Estimates, from a fitted model

For each compound: ML-estimated highest phonon frequency [cm⁻¹]; ML-estimated polycrystalline shear modulus [GPa]
La3GaSe: 198, 26.4
Na5HoMo4O16: 927, 25.8
YVSb2O7: 899, 37.2
Zn2TeO: 479, 27.0
YbNdSc2Tl2Se7: 244, 24.8
KTlI4 (P21/c): 157, 4.91
MnNiPb2O6: 638, 58
RbInRe3Ge2B9: 884, 119